Within ML-r²SCAN, MgHf4N5 [Immm] is found to have an electrical resistivity at 300 K of 21.3 μΩ-cm. TaTe16OsRh3Au3 [P2/m] was studied in ML-r²SCAN, where its electrical resistivity at 300 K equals 108 μΩ-cm. the Nb-V-Ru compound NbV4Ru5 [P4/mmm] was studied in ML-r²SCAN, where its electrical resistivity at 300 K equals 47 μΩ-cm. Within ML-r²SCAN, MgPt5 [Cmmm] is found to have an electrical resistivity at 300 K of 15.7 μΩ-cm. Within ML-r²SCAN, Ca2NiCuH6 (calcium nickel copper hydride) [Fm-3m] is found to have an electrical resistivity at 300 K of 6.6 μΩ-cm. MoPtIn [Pmma] was studied in ML-r²SCAN, where its electrical resistivity at 300 K equals 25.2 μΩ-cm. Zr5SiAs3 [P6_3/mcm] was studied in ML-r²SCAN, where its electrical resistivity at 300 K equals 64 μΩ-cm. the Cu-Zn-Ir compound CuZnIr2 [P4/mmm] was studied in ML-PBEsol, where its electrical resistivity at 300 K equals 8.3 μΩ-cm. Tb2RhZn3 [P63/mmc] was studied in ML-r²SCAN, where its electrical resistivity at 300 K equals 51 μΩ-cm. Within ML-r²SCAN, Ni2Cu2In10LaBa [I4/mmm] is found to have an electrical resistivity at 300 K of 17.5 μΩ-cm. Within ML-r²SCAN, Y3SeS [Pnma] is found to have an electrical resistivity at 300 K of 108 μΩ-cm. Within ML-r²SCAN, V2LaBS [Cmcm] is found to have an electrical resistivity at 300 K of 67 μΩ-cm. Y4NbN5 [I4] was studied in ML-PBEsol+SOC, where its electrical resistivity at 300 K equals 30.3 μΩ-cm. Within ML-r²SCAN, the Ba-Ga-Rh compound BaGa7Rh8 [Pm-3m] is found to have an electrical resistivity at 300 K of 14.0 μΩ-cm. Within ML-PBEsol+SOC, the Gd-Er-Al compound GdEr4Al15 [R-3m] is found to have an electrical resistivity at 300 K of 22.0 μΩ-cm. Within ML-r²SCAN, Zn3CoAs6Pd10 [Cmme] is found to have an electrical resistivity at 300 K of 52 μΩ-cm. Pd2InMgHoTb [P-62m] was studied in ML-r²SCAN, where its electrical resistivity at 300 K equals 53 μΩ-cm. Within ML-r²SCAN, ZrSiP [P4/nmm] is found to have an electrical resistivity at 300 K of 18.7 μΩ-cm. In4LuTe3 (indium lutetium telluride) [P6_3/mmc] was studied in ML-r²SCAN, where its electrical resistivity at 300 K equals 82 μΩ-cm. Hf2MgScMn2Zn12 [Pm] was studied in ML-r²SCAN, where its electrical resistivity at 300 K equals 62 μΩ-cm. Within ML-r²SCAN, Pr3CuB (praseodymium copper boride) [Immm] is found to have an electrical resistivity at 300 K of 144 μΩ-cm. Within ML-r²SCAN, the Y-Sc-Zn-In compound Y5Sc15Zn16In4 [I4/mmm] is found to have an electrical resistivity at 300 K of 83 μΩ-cm. Within ML-r²SCAN, MgSc5SnO2 (magnesium scandium tin oxide) [Pmmn] is found to have an electrical resistivity at 300 K of 79 μΩ-cm. the Ca-Ni-Sn compound CaNiSn3 [Cmme] was studied in ML-PBEsol+SOC, where its electrical resistivity at 300 K equals 24.7 μΩ-cm. the Cu-Re compound CuRe3 [R32] was studied in ML-r²SCAN, where its electrical resistivity at 300 K equals 21.8 μΩ-cm. Al4N5 (aluminum nitride) [I4/m] was studied in ML-r²SCAN, where its electrical resistivity at 300 K equals 47 μΩ-cm. the Ho-Mg-In compound HoMgIn [P6_222] was studied in ML-r²SCAN, where its electrical resistivity at 300 K equals 38.4 μΩ-cm. Within ML-r²SCAN, the Ti-Pt-Sn compound Ti8PtSn2 [P1] is found to have an electrical resistivity at 300 K of 184 μΩ-cm. Am3SnO [Pm-3m] was studied in ML-PBEsol+SOC, where its electrical resistivity at 300 K equals 69 μΩ-cm. SmCuAs2 [P4/nmm] was studied in ML-r²SCAN, where its electrical resistivity at 300 K equals 21.2 μΩ-cm. Within ML-r²SCAN, Gd4SiS3 [R-3m] is found to have an electrical resistivity at 300 K of 36.4 μΩ-cm. Within ML-r²SCAN, the Mg-Sn-Pd compound Mg3Sn2Pd3 [R3] is found to have an electrical resistivity at 300 K of 18.2 μΩ-cm.